Estimated by a model fitted to DFT

cubic BN, Li_B-O_i pair
functional: ML-predicted HSE06
complex binding energy, Li_B(0) + O_i(0) → Li_B–O_i(0): 2.05 eV

wurtzite GaN, Be_Ga substitutional defect in the first coordination shell of a single Se atom replacing N
functional: ML-estimated HSE06
binding energy with the Fermi level at mid-gap: 1.24 eV

bulk 2H-WS2, F on S's site next to interstitial Co
functional: ML-HSE06
binding energy (positive if they attract) (F_S(0) + Co_i(0) → F_S–Co_i(0)): 0.89 eV

Hf0.5Zr0.5O2 in hafnia's polar orthorhombic form, with Hf and Zr in alternate (001) planes, La_Zr-Si_Zr pair
functional: estimated HSE06
pair binding energy at total charge -3: 0.04 eV

4H-SiC, fluorine at a carbon site next to a tantalum atom occupying a carbon site
functional: ML-HSE06
remark: shallow levels aren't counted
transition level below conduction band (+1/0): 0.92 eV

Sc2O3 in Ia-3, W(i)^+3, bixbyite
functional: ML-predicted r2SCAN
migration barrier: 2.33 eV

w-AlN, Ga on the N site beside C at an Al site
functional: estimated HSE06
remark: shallow levels aren't counted
thermodynamic +5/+3 level above the valence band: 0.48 eV

zinc-blende AlAs in F-43m, complex of Sc on the Al sublattice and one Na atom in place of a host Al atom at nearest-neighbour separation
functional: ML-predicted HSE06
remark: shallow levels aren't counted
transition level above valence band (-1/-2): 0.75 eV

zircon (ZrSiO4), manganese in place of one zirconium atom paired with an iron interstitial
functional: ML-estimated HSE06
remark: shallow levels aren't counted
transition level above valence band (0/-1): 3.55 eV

rutile SnO2, nearest-neighbor pair of a Sr atom occupying a Sn site and Si in place of one Sn atom
functional: estimated HSE06
binding energy of the pair in charge state +2: 1.05 eV

alpha-quartz SiO2 in P3221, Se occupying one O site in the first coordination shell of the B-on-Si substitution
functional: estimated HSE06
binding energy (positive if they attract) (B_Si(0) + Se_O(0) → B_Si–Se_O(0)): 2.38 eV

zinc-blende SiGe, N_i interstitial beside substitutional As on the Si sublattice, an ordered alloy
functional: estimated HSE06
binding energy in the neutral charge state: 1.1 eV

rhombohedral LaAlO3, Ca at a site normally held by La as a nearest neighbour of substitutional Cl on the O site
functional: ML-HSE06
binding energy for E_F pinned at the valence band's top: 0.52 eV

baddeleyite-type HfO2, Si_Hf-Si_O pair
functional: ML-estimated HSE06
remark: shallow levels aren't counted
ε(+6/+4) referenced to the valence band edge: 1.75 eV

wurtzite ZnO, Se substituting for O paired with Te replacing an O atom
functional: ML-predicted HSE06
remark: shallow levels aren't counted
+1/0 thermodynamic level (from VBM): 0.79 eV

bulk 2H-WSe2, N on Se's site next to interstitial Fe
functional: surrogate HSE06
binding energy with the Fermi level at mid-gap: 1.05 eV

θ-Al2O3, W_Al substitution paired with an extra, interstitial H atom
functional: estimated HSE06
fixed-charge binding energy (q = -1): 0.77 eV

zinc-blende InP in F-43m, Cd on In's site next to Ga on P's site
functional: surrogate HSE06
remark: shallow levels aren't counted
-1/-2 level, VBM-referenced: 1.26 eV

diamond-cubic Ge in Fd-3m, interstitial F next to interstitial Mn
functional: ML-HSE06
remark: shallow levels aren't counted
+1/0 charge-state transition energy above the VBM: 0.45 eV

2H-MoS2, extra Na atom between lattice sites and the Fe_Mo substitutional defect side by side
functional: ML-HSE06
binding energy with pair and constituents neutral: -0.03 eV

3C-GaP, Hf substituting for Ga paired with C at a site normally held by Ga at nearest-neighbour distance
functional: ML-HSE06
binding energy at E_F = the valence band's top: -0.13 eV

crystalline InGaZnO4, with Ga and Zn ordered in rows, nearest-neighbor pair of Sn substituting for Ga and Ge replacing a Ga atom
functional: ML-predicted HSE06
binding energy (positive if they attract) (Fermi level at mid-gap): -0.38 eV

Si-I, C_i-Cu_i pair
functional: ML-HSE06
remark: shallow levels aren't counted
ε(0/-1) − E_V: 0.8 eV

monoclinic ZrO2 in P21/c, B_Zr-Si_Zr complex
functional: surrogate HSE06
remark: shallow levels aren't counted
0/-1 level, VBM-referenced: 1.13 eV